Machine-learning estimates, not calculations

Calculations on the Cu (111)/GeO2 (0001) (quartz structure) interface with ML-estimated r²SCAN+rVV10 (remark: this method failed a lab check: a work of adhesion's change between two substrates) yield a separation work of 0.37 J/m².

With ML-estimated r²SCAN+rVV10, we obtain for ThSe (100) [Fm-3m] on ZnTe (100) [F-43m] (remark: this method failed a lab check: work of separation) an ideal work of separation (W_sep) of 1.14 J/m².

With ML-estimated r²SCAN+rVV10, we obtain for PtTe2 (0001) [P-3m1] on BAs (111)A [F-43m] (remark: this method failed a lab check: work of separation) an ideal work of separation (W_sep) of 0.45 J/m².

Calculations on Cmcm TaB(001) on I4/mmm Ba2ZnN2(101) with ML-estimated r²SCAN+rVV10 (remark: this method failed a lab check: work of separation) yield an ideal work of separation (W_sep) of 1.45 J/m².

With ML-estimated r²SCAN+rVV10, we obtain for the Ni (111)/Mo2C (111) (ζ-Fe2N type) interface (remark: this method has passed no lab check, and failed one on pairs that react) a separation work of 3.59 J/m².

With ML-estimated r²SCAN+rVV10, we obtain for Mo2C (010) [Pbcn] on InN (10-10) [P63mc] (remark: this method failed a lab check: work of separation) an ideal work of separation (W_sep) of 3.01 J/m².

With ML-estimated r²SCAN+rVV10, we obtain for Fm-3m Pt(111) on R-3m Bi(01-12) an ideal work of separation (W_sep) of 2.42 J/m².

Calculations on Pd (100) [Fm-3m] on CaZrO3 (100) [Pnma] with ML-estimated r²SCAN+rVV10 (remark: this method failed a lab check: work of separation) yield an ideal work of separation (W_sep) of 1.59 J/m².